{"compound": "trigonal AlSiO3", "space_group": "P-31m, trigonal", "system": "at T = 300 K", "method": "ML-r2SCAN", "lattice thermal conductivity in 100 nm grains [W/(m K)]": 25.1}
{"compound": "Sr2LuOsF6", "space_group": "P21/c", "system": "at 300 K", "method": "ML-r2SCAN", "lattice thermal conductivity in 100 nm grains [W/(m K)]": 1.59}
{"compound": "hexagonal SrCuSb", "space_group": "P6_3/mmc, hexagonal", "system": "at T = 300 K", "method": "ML-r²SCAN+rVV10", "lattice thermal conductivity in 100 nm grains [W/(m K)]": 3.54}
{"compound": "rhombohedral Sc2Al4WO12", "space_group": "R-3, rhombohedral", "system": "at T = 300 K", "method": "ML-r2SCAN", "lattice thermal conductivity in 100 nm grains [W/(m K)]": 6.0}
{"compound": "cubic Ca4Cu3GeO9", "space_group": "Pm-3n, cubic", "system": "at T = 300 K", "method": "ML-r2SCAN", "lattice thermal conductivity in 100 nm grains [W/(m K)]": 3.50}
{"compound": "trigonal SrMgZnP2", "space_group": "P3m1, trigonal", "system": "at T = 300 K", "method": "ML-r²SCAN+rVV10", "lattice thermal conductivity in 100 nm grains [W/(m K)]": 2.80}
{"compound": "KIO4", "space_group": "I41/a", "system": "at 300 K", "method": "ML-r2SCAN", "lattice thermal conductivity in 100 nm grains [W/(m K)]": 1.07}
{"compound": "monoclinic Rb2Ge2S5", "space_group": "C2/c, monoclinic", "system": "at T = 300 K", "method": "ML-r²SCAN+rVV10", "lattice thermal conductivity in 100 nm grains [W/(m K)]": 0.380}
{"compound": "Hg2GeIrF12", "space_group": "P21", "system": "at 300 K", "method": "ML-r²SCAN+U", "lattice thermal conductivity in 100 nm grains [W/(m K)]": 0.77}
{"compound": "orthorhombic Mn3PdPt2O12", "space_group": "C222, orthorhombic", "system": "at T = 300 K", "method": "ML-r²SCAN+rVV10", "lattice thermal conductivity in 100 nm grains [W/(m K)]": 15.4}
{"compound": "GeAsP3", "space_group": "P21", "system": "at 300 K", "method": "ML-r²SCAN+rVV10", "lattice thermal conductivity in 100 nm grains [W/(m K)]": 6.3}
{"compound": "monoclinic Na2SrNpBr8", "space_group": "P2/m, monoclinic", "system": "at T = 300 K", "method": "ML-r²SCAN+rVV10", "lattice thermal conductivity in 100 nm grains [W/(m K)]": 0.53}
{"compound": "Sr7Mn3Cl2F18", "space_group": "P21/c", "system": "at 300 K", "method": "ML-r2SCAN", "lattice thermal conductivity in 100 nm grains [W/(m K)]": 1.09}
{"compound": "orthorhombic ScAsO4", "space_group": "Pnma, orthorhombic", "system": "at T = 300 K", "method": "ML-r2SCAN", "lattice thermal conductivity in 100 nm grains [W/(m K)]": 4.4}
{"compound": "tetragonal K7U3Cu8SbS16", "space_group": "I-42m, tetragonal", "system": "at T = 300 K", "method": "ML-r2SCAN", "lattice thermal conductivity in 100 nm grains [W/(m K)]": 0.61}
{"compound": "triclinic SrBiO(PO4)", "space_group": "P-1, triclinic", "system": "at T = 300 K", "method": "ML-r2SCAN", "lattice thermal conductivity in 100 nm grains [W/(m K)]": 1.95}
{"compound": "monoclinic Ca2Ta2O7", "space_group": "C2/m, monoclinic", "system": "at T = 300 K", "method": "ML-r2SCAN", "lattice thermal conductivity in 100 nm grains [W/(m K)]": 3.33}
{"compound": "orthorhombic Mg3CdO4", "space_group": "Pmn2_1, orthorhombic", "system": "at T = 300 K", "method": "ML-r²SCAN+U", "lattice thermal conductivity in 100 nm grains [W/(m K)]": 9.9}
{"compound": "monoclinic Lu3Y13O24", "space_group": "C2, monoclinic", "system": "at T = 300 K", "method": "ML-r2SCAN", "lattice thermal conductivity in 100 nm grains [W/(m K)]": 4.9}
{"compound": "monoclinic SrCaCuGaO5", "space_group": "C2, monoclinic", "system": "at T = 300 K", "method": "ML-r²SCAN+U", "lattice thermal conductivity in 100 nm grains [W/(m K)]": 2.47}
{"compound": "zinc-blende SrSe", "system": "at T = 300 K", "method": "ML-r²SCAN+rVV10", "lattice thermal conductivity in 100 nm grains [W/(m K)]": 4.32}
{"compound": "rhombohedral Sr6BiGa(InO3)6", "space_group": "R-3, rhombohedral", "system": "at T = 300 K", "method": "ML-r2SCAN", "lattice thermal conductivity in 100 nm grains [W/(m K)]": 1.85}
{"compound": "Sr5CaS6", "space_group": "C2/m", "system": "at 300 K", "method": "ML-r²SCAN+rVV10", "lattice thermal conductivity in 100 nm grains [W/(m K)]": 4.28}
{"compound": "Ba2Al2S2Se3", "space_group": "C2/m", "system": "at 300 K", "method": "ML-r²SCAN+rVV10", "lattice thermal conductivity in 100 nm grains [W/(m K)]": 1.09}
{"compound": "CuHfF6", "space_group": "P-1", "system": "at 300 K", "method": "ML-r2SCAN", "lattice thermal conductivity in 100 nm grains [W/(m K)]": 1.98}
{"compound": "rhombohedral Sr6CaSn(BO3)6", "space_group": "R-3, rhombohedral", "system": "at T = 300 K", "method": "ML-r2SCAN", "lattice thermal conductivity in 100 nm grains [W/(m K)]": 1.41}
{"compound": "rhombohedral Rb2SO3(SeO3)", "space_group": "R-3c, rhombohedral", "system": "at T = 300 K", "method": "ML-r2SCAN", "lattice thermal conductivity in 100 nm grains [W/(m K)]": 0.60}
{"compound": "monoclinic Sr2Bi2O2Te3", "space_group": "C2/m, monoclinic", "system": "at T = 300 K", "method": "ML-r²SCAN+rVV10", "lattice thermal conductivity in 100 nm grains [W/(m K)]": 1.25}
{"compound": "La4In2Te3O6", "space_group": "P-1", "system": "at 300 K", "method": "ML-r²SCAN+rVV10", "lattice thermal conductivity in 100 nm grains [W/(m K)]": 1.95}
{"compound": "tetragonal Fr2TaNbO6", "space_group": "P-42m, tetragonal", "system": "at T = 300 K", "method": "ML-r2SCAN", "lattice thermal conductivity in 100 nm grains [W/(m K)]": 2.04}
{"compound": "orthorhombic Cr3In2Ga4O18", "space_group": "Ama2, orthorhombic", "system": "at T = 300 K", "method": "ML-r2SCAN", "lattice thermal conductivity in 100 nm grains [W/(m K)]": 1.44}
{"compound": "orthorhombic Cu3TaTe2S2", "space_group": "Cmm2, orthorhombic", "system": "at T = 300 K", "method": "ML-r2SCAN", "lattice thermal conductivity in 100 nm grains [W/(m K)]": 2.58}